Machine-learning estimates for materials that may not exist

[ML-r2SCAN+U] tungsten trioxide [I-43m, no. 217], (110) facet: specific surface energy = 0.63 J m-2
[ML-HSE06] Mg4Nb7Se2S10O [Pm]: estimated bandgap energy = 0.03 eV
[ML-r²SCAN] Ni2MoIn [I4cm]: estimated bandgap energy = 0.00 eV
[ML-r2SCAN+rVV10 with HSE06 band edges] ML Bi2Te3 supported on As(01-12) (remark: this method failed a lab check): Schottky barrier to the conduction band = -0.53 eV